Estimates from a network trained on simulations for real and hypothetical materials (not first-principles results).

Crystal  Space group  Case  Functional  Remark  (+/0) level relative to the valence band maximum [eV]
CaSnO₃  R3̄  point defect La_Ca  ML-hybrid DFT (HSE06)  further charges may be stable  4.77
Ga2HfO5  Cmcm  O vacancy  ML-r2SCAN with HSE06 band edges  further charges may be stable  3.85
Ba₃Ga₂O₅F₂  I4/mmm  point defect Va_O  ML-r2SCAN with HSE06 band edges  further charges may be stable  2.62
In3SbAs2  Cmc21  Ge on As's site  ML-r2SCAN with HSE06 band edges  further charges may be stable  0.01
CaInSiO₄I  C2/c  point defect Co_Ca  ML-r2SCAN with HSE06 band edges  further charges may be stable  0.56
AlNbO4  C2/m  F on O's site  ML-hybrid DFT (HSE06)  further charges may be stable  4.07
Ca₂ZrTiS₆  Fm3̄m  point defect Li_Ca  ML-r2SCAN with HSE06 band edges  further charges may be stable  0.17
Sr₂MgGeTe₄  Pca2₁  point defect Ga_Mg  ML-hybrid DFT (HSE06)  further charges may be stable  0.95
BaZn₂Si₂O₇  Cmcm  point defect Ni_Si  ML-hybrid DFT (HSE06)  further charges may be stable  0.45
Hf₃SnO₈  P2  point defect Cl_O  ML-hybrid DFT (HSE06)  further charges may be stable  4.73
Ca₅SeS₄  C2/m  point defect Mn_Ca  ML-hybrid DFT (HSE06)  further charges may be stable  0.30
NaGeS2  P-1  Ge on S's site  ML-r2SCAN+rVV10 with HSE06 band edges  further charges may be stable  1.21
InGaP2  R3m  Co on Ga's site  ML-DD-RSH-CAM  further charges may be stable  0.01
Sr₂HfO₄  P2₁/c  point defect Te_O  ML-hybrid DFT (HSE06)  further charges may be stable  1.76
RbNa₁₀LiP₄  C2/c  point defect Va_P  ML-hybrid DFT (HSE06)  further charges may be stable  1.40
ZnIn2TeSe3  P1  Sn on In's site  ML-r2SCAN+rVV10 with HSE06 band edges  further charges may be stable  1.42
HgMgTe₂  Pmn2₁  point defect Teᵢ  ML-hybrid DFT (HSE06)  further charges may be stable  0.31
Mg₂BeO₃  Pnma  point defect Va_O  ML-DD-RSH-CAM  further charges may be stable  5.31
Rb₂K₂IrO₄  C2/m  point defect La_K  ML-hybrid DFT (HSE06)  further charges may be stable  2.02
KLi₂YP₂  P3̄m1  point defect Va_K  ML-DD-RSH-CAM  further charges may be stable  0.01
FeGa35N36  P3m1  Ga on N's site  ML-r2SCAN with HSE06 band edges  further charges may be stable  1.90
HgAl₄P₄Se  R3m  point defect Cl_Se  ML-r2SCAN with HSE06 band edges  further charges may be stable  1.66
BiInS3  Pnma  Au on In's site  ML-hybrid DFT (HSE06)  further charges may be stable  0.61
Ti₂MoSi(PO₄)₆  P4/mnc  point defect Va_Ti  ML-hybrid DFT (HSE06)  further charges may be stable  1.05
KCuMgTe2  P3m1  Cu on K's site  ML-r2SCAN with HSE06 band edges  further charges may be stable  0.05
Ba₂CaAl₂As₄  C2/m  point defect Y_Ca  ML-hybrid DFT (HSE06)  further charges may be stable  0.79
YN  Fm3̄m  point defect O_N  ML-DD-RSH-CAM  further charges may be stable  1.13
Sr₃Sc₄O₉  R3̄m  point defect La_Sr  ML-hybrid DFT (HSE06)  further charges may be stable  4.51
Ba₂PN₃  C2/c  point defect C_P  ML-hybrid DFT (HSE06)  further charges may be stable  0.82
YPO₄  I4₁/amd  point defect Zr_Y  ML-hybrid DFT (HSE06)  further charges may be stable  5.17
KPb5ScO12  C2/m  Pt on K's site  ML-r2SCAN with HSE06 band edges  further charges may be stable  1.91
C11H10Cl2N2O4  P-1  O vacancy  ML-r2SCAN with HSE06 band edges  further charges may be stable  0.33